Values estimated by a neural network for materials that may not exist (not calculations)

Within ML-r²SCAN and r²SCAN+rVV10, rhombohedral PbNCl (No. 166) is found to have an electronic dielectric constant of 5.27.
Within ML-HSE06, fluorine incorporated on the oxygen sublattice (F_O) in triclinic ordered In0.5Ga1.5O3 (No. 2) (remark: further charges may be stable) is found to have a (+1/0) defect level above the top of the valence band of 3.76 eV.
Within ML-r²SCAN, amorphous Y73Ge19Ti8 oxynitride with 10% N (remark: a learned potential made the glass) is found to have an estimated electronic gap counting tail states of 3.24 eV.
Within ML-r²SCAN, RhAl6Si2 (P-62m) is found to have a Drude plasma energy ħΩ_p of 5.31 eV.